In place of calculations or measurements, all entries below give a machine-learned model's estimate of what the named method would yield. Some random noise has been added.

Our ML-predicted HSE06 estimate of the cumulative binding energy for a complex of one vacancy and one Sn and two Si on adjoining lattice sites in diamond-cubic Ge (remark: all defects neutral) is 0.92 eV.
The ML-predicted HSE06 binding energy (positive if they attract) (between neutral defects) for a tellurium–zirconium defect pair (Te_S–Zr_i) in 2H-molybdenum disulphide (P63/mmc) is 0.3 eV.
The predicted pairing energy (positive means attraction) for neutral defects for a defect pair of Cl on a lattice site and the Ru interstitial (Cl_Ge–Ruᵢ) in Ge, using ML-predicted HSE06, is about 2.3 eV.
If ML-predicted HSE06 is used for a defect pair of Sb incorporated on the O sublattice and a Ti interstitial in anatase (TiO2), the resulting complex binding energy for neutral defects (> 0 is attractive) is 1.4 eV.
System: a complex of Cr at an interstitial site and a C-on-Ge substitution (Cr_i–C_Ge) in zincblende SiGe (compositionally ordered alloy); functional: ML-predicted HSE06; Eb (positive means attraction) for neutral defects: -0.2 eV.
For reference, the ML-predicted HSE06 E_bind (neutral defects, energy released on pairing) for a complex of a substitutional copper dopant and copper in an interstitial position (Cu_Ge–Cuᵢ) in diamond-cubic Ge is 1.2 eV.
The segregation energy obtained with ML-predicted r2SCAN for phosphorus on the Si sublattice at the boundary between SiGe(001) and a film of Mg (hcp) (remark: an idealized interface) is about -3.1 eV.
Note on interstitial B next to interstitial H in rutile TiO2 (P42/mnm): E_bind for neutral pair from neutral constituents (positive if bound) with ML-predicted HSE06 is 0.3 eV.
In this work, the complex binding energy for neutral pair from neutral constituents (positive = bound) for a substitutional Mn impurity next to a substitutional Se impurity in Ge at the ML-predicted HSE06 level is 1.7 eV.
The ML-predicted r²SCAN+rVV10 value of the work of separation after relaxation for In(101) deposited over 1.27 ML of nitrogen on TaN-ended Ta2N(11-21) (remark: this method has passed no lab check, and failed one on pairs that react) is about 0.8 J/m².
System: In on Si's site next to Sn on Si's site in diamond cubic Si (Fd-3m); functional: ML-predicted HSE06; pairing energy (neutral pair from neutral constituents, isolated defects minus complex): about 0.2 eV.
Density functional theory with ML-predicted r2SCAN puts the work of separation after relaxation for an overlayer of RuAl(110) on MoB2(10-14) with 7.5 fluorine atoms per square nanometre at the buried interface (remark: not checked against measurements) at 1.0 J/m².
Modelling the interface between Bi(0001) and CoSi2(110) containing an amount of sulfur equivalent to 1.14 ML (remark: not checked against measurements) with ML-predicted r2SCAN, one finds that the relaxed film-substrate work of separation is about 0.22 J/m².
For a vacancy of Zn next to interstitial Zr in wurtzite ZnO (P63mc), ML-predicted HSE06 gives the E_bind for neutral pair from neutral constituents (> 0 is attractive) as about 8.1 eV.
At the ML-predicted r2SCAN level, the relaxed separation work for β-gallia-structured Ga2O3(100) coated with Tl(0001), with nitrogen at a coverage of 1.29 ML at the boundary (remark: not checked against measurements) is 0.21 J/m².
